Estimates, from a fitted model

# ML-estimated lattice thermal conductivity [W/m·K]; ML-estimated modulus of elasticity [gigapascals]; ML-estimated Vickers hardness [GPa]; ML-estimated volume per atom V₀ [Å³]; ML-estimated formation energy [eV/atom]
BiSnTe3 | 0.58 42.3 0.76 33.2 -0.23
Cr2Hg0.99Mg0.01S4 | 3.01 81 3.39 19.05 -0.76
Ce0.91Fe4Sb9.576Te2.394 | 1.33 121 4.01 23.1 -0.29
DyLi3P2 | 3.43 116 4.55 16.40 -1.14
Sc2Li3BaSb3Te10 | 0.67 44.4 1.32 29.6 -0.93
Si0.4Sn1.6Bi2Te5 | 0.407 45.7 0.64 32.2 -0.28
Cr0.3Fe1.7As (P-62m) | 2.96 149 5.8 12.74 -0.20
FeEr6Te2 | 2.52 86 3.37 25.7 -0.73
CoSi0.95Ge0.05 | 7.8 285 11.1 11.14 -0.47
CdSiSb2 | 4.26 64 4.16 29.2 -0.03
Cd2SrBSb3 | 1.08 46.1 2.37 27.6 -0.25
GeTeS | 2.15 29.2 1.72 28.3 -0.26
ScInBa2S5 | 1.42 69 2.99 25.7 -1.94
Fe2Tl3Se4 | 1.03 30.3 0.93 26.1 -0.40
GaScTb (P4/nmm) | 4.82 94 3.04 23.8 -0.60
LiGaAl4S8 | 4.14 80 4.05 19.06 -1.32
EuSr2BaAs4Mn2 | 1.36 68 3.24 27.2 -1.12
Sr2SiTe2S2 | 1.03 45.1 2.23 28.6 -1.51
RuGe0.3Ga2Cl0.7 | 2.21 125 4.55 17.26 -0.58
HfAsRu2 | 7.2 261 8.1 14.85 -0.70
CeCsTeO | 1.53 43.6 2.24 32.0 -2.42